Estimated by a model fitted to DFT

- orthorhombic P(010)/hexagonal BaAgSb(0001) stack: ML-r2SCAN+rVV10 work of separation 0.55 J/m²
- Pt₃Sn(111) on corundum-type Al₂O₃(0001): ML-r2SCAN+rVV10 (remark: this method failed a lab check: a work of adhesion's change between two substrates) work of separation 1.15 J/m²
- tetragonal Pt₂Si(112)/tetragonal SrZnF₄(001) stack: ML-r2SCAN+rVV10 (remark: this method failed a lab check: work of separation) work of separation 0.5 J/m²
- hexagonal NiSb(0001)/tetragonal Sr₄As₂O(110) stack: ML-r2SCAN+rVV10 (remark: this method failed a lab check: work of separation) work of separation 1.6 J/m²
- Pd(111) on Sr-terminated SrSnO₃(010): ML-r2SCAN+rVV10 (remark: this method failed a lab check: a work of adhesion's change between two substrates) work of separation 1.03 J/m²
- cubic Pd(100)/cubic LaN(100) stack: ML-r2SCAN+rVV10 (remark: this method failed a lab check: work of separation) work of separation 2.42 J/m²
- Im-3m Li(110) on C2/c Cu6Sn5(100): ML-r2SCAN+rVV10 work of separation 1.92 J/m²
- Fm-3m Ac(110) on I41/amd Sn(110): ML-r2SCAN+rVV10 work of separation 2.2 J/m²
- orthorhombic Co₂Si(001)/cubic Mo₃Ga(110) stack: ML-r2SCAN+rVV10 work of separation 4.98 J/m²
- cubic ZrRh₃(110)/tetragonal Mo₅Si₃(110) stack: ML-r2SCAN+rVV10 work of separation 4.74 J/m²
- tetragonal Mo₂N(001)/monoclinic ZrTe₃(001) stack: ML-r2SCAN+rVV10 work of separation 1.55 J/m²
- cubic BaMoO₃(110)/tetragonal SrTiN₂(001) stack: ML-r2SCAN+rVV10 (remark: this method failed a lab check: work of separation) work of separation 0.82 J/m²
- Fd-3m HfW2(111) on I4/mmm TiH2(101): ML-r2SCAN+rVV10 work of separation 4.45 J/m²
- tetragonal Cu₂HgGeS₄(110)/cubic NaCl(100) stack: ML-r2SCAN+rVV10 work of separation 0.25 J/m²
- orthorhombic SiS₂(100)/4H SiC(0001)A stack: ML-r2SCAN+rVV10 work of separation 0.98 J/m²
- tetragonal NbAs(001)/tetragonal Cu₂ZnGeSe₄(103) stack: ML-r2SCAN+rVV10 (remark: this method failed a lab check: work of separation) work of separation 2.57 J/m²
- cubic ZnS(110)/monoclinic AlNbO₄(110) stack: ML-r2SCAN+rVV10 work of separation 0.63 J/m²
- monoclinic Pt₃Si(10-1)/tetragonal SmSF(001) stack: ML-r2SCAN+rVV10 (remark: this method failed a lab check: work of separation) work of separation 1.18 J/m²
- cubic Cu(110)/hexagonal TaSi₂(10-11) stack: ML-r2SCAN+rVV10 work of separation 3.36 J/m²
- cubic Cu(110)/orthorhombic Pb₃O₄(100) stack: ML-r2SCAN+rVV10 (remark: this method failed a lab check: work of separation) work of separation 1.79 J/m²
- tetragonal Cu₂S(101)/orthorhombic InS(100) stack: ML-r2SCAN+rVV10 work of separation 0.79 J/m²
- I4/mcm CoSn2(100) on P-3m1 SrZn2As2(10-11): ML-r2SCAN+rVV10 (remark: this method failed a lab check: work of separation) work of separation 0.75 J/m²
- cubic LaNi₂(100)/tetragonal HfO₂(100) stack: ML-r2SCAN+rVV10 (remark: this method failed a lab check: work of separation) work of separation 1.94 J/m²
- trigonal Ta₂C(01-11)/rhombohedral RbHoSe₂(11-20) stack: ML-r2SCAN+rVV10 (remark: this method failed a lab check: work of separation) work of separation 1.39 J/m²